compound  space group  theory  dimensionless Fröhlich hole–phonon coupling constant
BaLaAlF8 (barium lanthanum aluminum fluoride)  P-1  ML-r²SCAN  16.8
Cs4CaSn3Se9 (cesium calcium tin selenide)  R3  ML-r²SCAN+rVV10 and r²SCAN  4.7
Ca3TeSe2  P-3m1  ML-r²SCAN+rVV10 and r²SCAN  1.50
Ca3TeI3Br  P21/m  ML-r²SCAN+rVV10 and r²SCAN  3.13
Mg3TeS2  P-3m1  ML-r²SCAN+rVV10 and r²SCAN  1.78
BaRa2La2SO9  P2/m  ML-r²SCAN  6.4
AgIn5S8  F-43m  ML-r²SCAN  1.66
Cs2Cr2O7 (cesium chromium oxide)  P312  ML-r²SCAN  19.1